| formula | space group | theory | birefringence at long wavelengths |
|---|---|---|---|
| Sr2LaAlO5 | I4/mcm | ML-r2SCAN shifted to the HSE06 gap | 0.0159 |
| TlPBr6 | C2/m | ML-r2SCAN+rVV10 shifted to the HSE06 gap | 0.102 |